Estimates for ideal, clean interfaces

{"formula": "Ta (110) [Im-3m] covered by Ru4Si3 (001) [Pnma]", "xc": "surrogate r²SCAN+rVV10", "work of separation [J/m²]": 5.17}
{"formula": "MgPd (111) [Pm-3m] covered by YPt3 (111) [Pm-3m]", "xc": "surrogate r²SCAN+rVV10", "work of separation [J/m²]": 2.84}
{"formula": "V (100) [Im-3m] covered by Ti3SiC2 (10-12) [P63/mmc]", "xc": "surrogate r²SCAN+rVV10", "work of separation [J/m²]": 4.6}
{"formula": "Ir3Si (101) [I4/mcm] covered by LaMg2 (111) [Fd-3m]", "xc": "surrogate r²SCAN+rVV10", "work of separation [J/m²]": 3.74}
{"formula": "YCuS2 (100) [Pnma] covered by ZnCl2 (110) [Pna21]", "xc": "surrogate r²SCAN+rVV10", "work of separation [J/m²]": 0.68}
{"formula": "MgBe2N2 (0001) [P-3m1] covered by Bi (0001) [R-3m]", "xc": "surrogate r²SCAN+rVV10", "remark": "this method failed a lab check: work of separation", "work of separation [J/m²]": 0.35}
{"formula": "Pm-3m LaPb3(100) on Pnma NiSi(001)", "xc": "surrogate r²SCAN+rVV10", "work of separation [J/m²]": 2.1}
{"formula": "Co (10-10) [P63/mmc] covered by MoSi2 (101) [I4/mmm]", "xc": "surrogate r²SCAN+rVV10", "work of separation [J/m²]": 4.09}
{"formula": "TiSb2 (112) [I4/mcm] covered by Zr (0001) [P63/mmc]", "xc": "surrogate r²SCAN+rVV10", "work of separation [J/m²]": 3.22}
{"formula": "Fm-3m Cs2SnCl6(110) on P4/nmm LaOF(100)", "xc": "surrogate r²SCAN+rVV10", "work of separation [J/m²]": 0.26}
{"formula": "Pmmn Cu3Sn(001) on Pnma IrGe(011)", "xc": "surrogate r²SCAN+rVV10", "work of separation [J/m²]": 2.28}
{"formula": "TaN (10-10) [P-62m] covered by Bi (0001) [R-3m]", "xc": "surrogate r²SCAN+rVV10", "work of separation [J/m²]": 1.57}
{"formula": "I41/amd Mo2N(100) on R-3c Fe2O3(01-12)", "xc": "surrogate r²SCAN+rVV10", "remark": "this method failed a lab check: work of separation", "work of separation [J/m²]": 1.83}
{"formula": "GeSb2Te4 (0001) [R-3m] covered by GeTe (11-20) [R3m]", "xc": "surrogate r²SCAN+rVV10", "work of separation [J/m²]": 0.34}
{"formula": "Fd-3m La2Zr2O7(110) on P4/nmm BiOF(001)", "xc": "surrogate r²SCAN+rVV10", "work of separation [J/m²]": 0.66}
{"formula": "LaAlO3 (11-20) [R-3c] covered by Rh (110) [Fm-3m]", "xc": "surrogate r²SCAN+rVV10", "remark": "this method failed a lab check: work of separation", "work of separation [J/m²]": 1.8}
{"formula": "ZnSe (110) [F-43m] covered by PdCoO2 (01-12) [R-3m]", "xc": "surrogate r²SCAN+rVV10", "remark": "this method failed a lab check: work of separation", "work of separation [J/m²]": 0.64}
{"formula": "KO (111) [Cmce] covered by GaN (110) [F-43m]", "xc": "surrogate r²SCAN+rVV10", "work of separation [J/m²]": 0.46}
{"formula": "ZnSb (100) [Pbca] covered by Ni (100) [Fm-3m]", "xc": "surrogate r²SCAN+rVV10", "remark": "this method failed a lab check: work of separation", "work of separation [J/m²]": 2.81}
{"formula": "Be (0001) on YSi (111) (CrB structure)", "xc": "surrogate r²SCAN+rVV10", "remark": "this method has passed no lab check, and failed one on pairs that react", "work of separation [J/m²]": 2.1}
{"formula": "YF3 (010) [Pnma] covered by Ru (10-10) [P63/mmc]", "xc": "surrogate r²SCAN+rVV10", "remark": "this method failed a lab check: work of separation", "work of separation [J/m²]": 0.62}
{"formula": "Pmn21 WTe2(001) on P4/mbm Nb3B2(110)", "xc": "surrogate r²SCAN+rVV10", "work of separation [J/m²]": 1.75}
{"formula": "CsS (011) [Immm] covered by Ta3N5 (001) [Cmcm]", "xc": "surrogate r²SCAN+rVV10", "work of separation [J/m²]": 0.81}
{"formula": "Fm-3m LaSe(100) on I-43m Ca4Al6O13(100)", "xc": "surrogate r²SCAN+rVV10", "remark": "this method failed a lab check: work of separation", "work of separation [J/m²]": 1.19}